A fitted model's guesses for possibly hypothetical materials.

According to ML-r2SCAN, CaMoO4 (space group P2/c) (at 300 K) has a lattice thermal conductivity κ_pure of isotopically pure material of 2.73 W/m-K.
At the ML-r2SCAN+rVV10 level, a-Y2O3-GeO2-TiO2-HfO2 (19.3 mol% GeO2, 19.3 mol% TiO2 and 13.3 mol% HfO2, balance Y2O3) (remark: a learned potential made the glass) shows a ΔE_f of -3.52 eV/atom.
According to ML-r2SCAN+rVV10, the Li2SiO3(100)/Pb(001) interface (remark: this method failed a lab check) has a reversible work per unit area to separate the interface into two free surfaces of 0.27 J/m².
According to ML-r2SCAN, a-Zr0.8La0.2OxNy (N/(N+O) = 0.17) (remark: a learned potential made the glass) has a total dielectric constant (electronic + ionic) of 26.1.